Learned estimates of DFT results for possibly hypothetical materials.

| formula | symmetry | system | method | solution energy E_sol (elemental solute reference) [eV] |
|---|---|---|---|---|
| Ir | #225 | Se in dilute solid solution | ML-r2SCAN | 2.83 |
| Pd | Im-3m | dilute Ag solute | ML-r2SCAN | 0.01 |
| body-centered cubic Nb | - | Pd in dilute solid solution | ML-r2SCAN | -0.89 |
| Sr | #194 | Te in dilute solid solution | ML-r2SCAN | -2.52 |